# Predictions of a model fitted to DFT for possibly hypothetical materials (not first-principles results)

With ML-r2SCAN+rVV10, we obtain for the sodium copper protactinium telluride NaCuPaTe3 [#63] a valence-band hole effective mass of 14.1 m₀.
Calculations on the barium manganese titanium oxide Ba2MnTiO6 [#225] with ML-r2SCAN+U yield a valence-band hole effective mass of 1.95 m₀.
With ML-r2SCAN+rVV10, we obtain for P4H13C6NO4 [F222] a valence-band hole effective mass of 5.7 m₀.
With ML-r2SCAN meta-GGA, we obtain for Ce(IO3)2H2 [#33] a valence-band hole effective mass of 4.2 m₀.
Calculations on ordered Hg0.25Cd0.75Te [#215] with ML-r2SCAN meta-GGA yield a valence-band hole effective mass of 0.56 m₀.
With ML-r2SCAN+rVV10, we obtain for C10H9BrO3 [#4] a valence-band hole effective mass of 7.8 m₀.
With ML-r2SCAN+rVV10, we obtain for the rubidium tungsten oxide Rb2WO5 [#42] a valence-band hole effective mass of 10.1 m₀.
Calculations on InSeS [#14] with ML-r2SCAN, averaged at 300 K, over all directions yield a direction-averaged hole mass of 1.12 m₀.
With ML-r2SCAN+rVV10, we obtain for the radium hafnium sulfide Ra4Hf3S10 [#139] a valence-band hole effective mass of 1.52 m₀.
Calculations on CdCu2Ag2SnO6 [#59] with ML-r2SCAN meta-GGA yield a valence-band hole effective mass of 1.72 m₀.
With ML-r2SCAN+rVV10, we obtain for C7H6Cl2O2S [#33] a valence-band hole effective mass of 7.5 m₀.
With ML-r2SCAN+rVV10, we obtain for MgSn5S6 [R3] a valence-band hole effective mass of 0.41 m₀.